| Formula | Space group | Functional | Conduction spin splitting [meV] |
|---|---|---|---|
| Rb$_{5}$CsCl$_{6}$ | C2/m | ML-r²SCAN + spin-orbit coupling | 0.0 |
| Se7H14FNO6 | P-1 | ML-r²SCAN + spin-orbit coupling | 0.0 |
| anhydrous carnotite (VUKO$_{6}$) | - | ML-r²SCAN + spin-orbit coupling | 0.0 |
| PrFr$_{3}$As$_{2}$I$_{6}$O$_{23}$ | I-42d | ML-r²SCAN + spin-orbit coupling | 0.2 |
| Cr$_{7}$YSe$_{10}$Cl$_{4}$ | P-1 | ML-r²SCAN + spin-orbit coupling | 0.0 |
| ZnSi2B2O8 | Pnma | ML-r²SCAN + spin-orbit coupling | 0.0 |
| GaTl$_{2}$NaF$_{6}$ | Fm-3m | ML-r²SCAN + spin-orbit coupling | 0.0 |
| Ti$_{4}$Sm$_{2}$NaKO$_{12}$ | Cmcm | ML-r²SCAN + spin-orbit coupling | 0.0 |
| Tl3Cl2H | Immm | ML-r²SCAN + spin-orbit coupling | 0.0 |
| Al$_{4}$Tl$_{2}$Sr$_{6}$O$_{15}$ | C2 | ML-r²SCAN + spin-orbit coupling | 0.0 |
| RbH4NbO5 | P-1 | ML-r²SCAN + spin-orbit coupling | 0.0 |
| WDyBiO$_{6}$ | P-31c | ML-r²SCAN + spin-orbit coupling | 0.0 |
| CdThP$_{2}$O$_{8}$ | I-4m2 | ML-r²SCAN + spin-orbit coupling | 0.1 |
| VBiCaO$_{5}$ | P-1 | ML-r²SCAN + spin-orbit coupling | 0.0 |
| CsRb3Bi2Br6Cl10 | P2/c | ML-r²SCAN + spin-orbit coupling | 0.0 |
| Ca$_{3}$Rb$_{4}$Br$_{10}$ | I4/mmm | ML-r²SCAN + spin-orbit coupling | 0.0 |
| B$_{15}$H$_{17}$I$_{3}$O$_{3}$S | P-1 | ML-r²SCAN + spin-orbit coupling | 0.0 |
| La3O4Cl | P4/mmm | ML-r²SCAN + spin-orbit coupling | 0.0 |
| C26H36N2O4 | P-1 | ML-r²SCAN + spin-orbit coupling | 0.0 |
| TeSeO$_{4}$ | Cc | ML-r²SCAN + spin-orbit coupling | 101.7 |
| C$_{4}$Li$_{5}$N$_{3}$ | C2/c | ML-r²SCAN + spin-orbit coupling | 0.0 |
| C7H3Br2N | C2/m | ML-r²SCAN + spin-orbit coupling | 0.0 |
| C$_{4}$H$_{8}$NaNO$_{3}$S$_{2}$ | P2$_{1}$/c | ML-r²SCAN + spin-orbit coupling | 0.0 |
| Mg$_{3}$LaSb$_{3}$ | Pnma | ML-r²SCAN + spin-orbit coupling | 0.0 |